- Li2GaAlO4 in R-3m: ML-r2SCAN meta-GGA predicted band gap 5.65 eV